Surrogate-model predictions

SiC (F-43m), Ta_int(+3), 3C
functional: ML-estimated HSE06
migration enthalpy: 2.1 eV